Estimated by a model fitted to DFT

compound  space group  system  method  remark  result
3C-SiC  -  selenium replacing carbon neighboring the chromium interstitial  estimated HSE  shallow levels aren't counted  transition level above valence band (+3/+2) 0.92 eV
ordered Hf₀.₅Zr₀.₅O₂  Pc, #7  tantalum replacing zirconium neighboring a missing oxygen atom, compositionally ordered alloy  ML-predicted HSE  -  binding energy (positive if they attract) (Ta_Zr(+1) + v_O(+2) → Ta_Zr–v_O(+3)) -0.09 eV
beta-Ga₂O₃  -  molybdenum replacing gallium neighboring the manganese interstitial  ML-estimated HSE  shallow levels aren't counted  transition level above valence band (+3/+2) 1.99 eV
aluminum oxide (Al₂O₃)  C2/m, #12  migration of the copper interstitial, θ-phase, charge state +2  ML-estimated r²SCAN  -  migration barrier 0.28 eV
baddeleyite-type HfO₂  -  scandium replacing hafnium neighboring the vanadium interstitial  ML-predicted HSE  -  binding energy (positive if they attract) (Fermi level at the host's own trapped hole's level) 0.53 eV
wurtzite GaN  P6₃mc, #186  cadmium replacing gallium neighboring the chlorine interstitial  estimated HSE  -  binding energy (positive if they attract) (Fermi level at mid-gap) 0.85 eV
HfSiO4  I41/amd  Ga on Hf's site next to P on Hf's site  surrogate HSE  shallow levels aren't counted  transition level above valence band (+1/0) 0.52 eV
N4 Si3  P6₃/m, #176  migration of the carbon interstitial, β-phase, charge state +2  ML-predicted r²SCAN  -  migration barrier 0.8 eV
zinc oxide (ZnO)  P6₃mc, #186  migration of the iron interstitial, wurtzite, charge state +1  surrogate HSE  -  migration barrier 0.47 eV
c-Si  -  palladium on a lattice site neighboring the nitrogen interstitial  surrogate HSE  shallow levels aren't counted  transition level above valence band (0/-1) 0.75 eV
Ge1 O2  P3₁21, #152  migration of the silver interstitial, α-quartz, charge state 0  estimated HSE  -  migration barrier 0.19 eV
ZrSiO4  I41/amd  La on Zr's site next to Sn on Zr's site  ML-predicted HSE  shallow levels aren't counted  transition level above valence band (0/-1) 0.6 eV
zinc-blende GaAs  F-43m  Br on As's site next to In on Ga's site  ML-predicted HSE  shallow levels aren't counted  transition level below conduction band (+2/0) 0.38 eV
In2O3  Ia-3  C migration by the vacancy mechanism, bixbyite, on O's site, paired with a vacancy of O, charge 0  ML-r²SCAN  -  migration barrier 2.05 eV
diamond-cubic Ge  Fd-3m  interstitial F next to interstitial Mn  surrogate HSE  -  binding energy (positive if they attract) (between neutral defects) 1.36 eV
cubic Sc₂O₃  Ia3̄, #206  oxygen-on-scandium antisite defect neighboring the lithium interstitial  ML-HSE  -  binding energy (positive if they attract) (O_Sc(-3) + Li_i(+1) → O_Sc–Li_i(-2)) 2.17 eV